Estimates from a network trained on simulations for possibly hypothetical materials:

FeNi<sub>9</sub>Ru (space group R3m) by ML-r²SCAN -> daylight transmittance of a 10 nm film 15.4 %